Estimates, from a fitted model

For each compound: ML-estimated band gap [electronvolts]; ML-estimated thermal conductivity k [W/(cm K)]; ML-estimated bulk modulus B [gigapascals]; ML-estimated mean atomic volume [Å³/atom]; ML-estimated Debye characteristic temperature [K]
Pr$_{2}$AgSbS$_{5}$, 1.7 0.0075 60 22.7 260
NaTa3(TeO6)2, 4.1 0.0152 79 13.96 330
La$_{4}$Si$_{3}$S$_{6}$O$_{6}$, 4.2 0.0218 75 18.30 340
CsSb$_{4}$Se$_{6}$, 1.2 0.0063 24.0 30.3 160
ScGaB$_{14}$, 1.1 0.427 203 8.15 1000
Co$_{0.69}$Ni$_{0.31}$TiO$_{3}$, 2.2 0.0314 179 10.34 570
RbAu0.75V0.25Se, 1.3 0.0056 21.1 30.6 130
GaI2.97Br0.03O9, 4.0 0.0139 35.5 14.63 250
La2Co1.95Ni0.05Se2O3, 1.4 0.0236 82 16.86 280
LaEuAgSe3, 1.9 0.0106 49.5 26.7 210
Cu$_{0.6}$Ba$_{0.4}$PbO$_{3}$, 1.3 0.0182 108 13.61 290
TmAgS$_{2}$, 2.5 0.0112 65 21.9 220
Cs$_{2}$AgBiBr$_{5.57}$I$_{0.43}$, 2.2 0.00310 22.8 36.8 130
Sn$_{0.57}$In$_{0.43}$Te, 0.45 0.0066 34.2 31.3 180
Ce$_{2}$Cr$_{3}$C$_{4}$S$_{4}$N$_{7}$, 2.0 0.0299 53 15.93 330
Li2Cd3Te4, 2.0 0.0124 32.1 29.5 170